Properties predicted by machine learning for known or invented materials:

According to ML-r2SCAN, SnAgIr₂ (space group Fm-3m) has an E_f of 0.1 eV atom⁻¹.

At the ML-r²SCAN+U+rVV10 level, InTl₅Cl₈ (space group C2/m) shows an E_f of -1.2 eV atom⁻¹.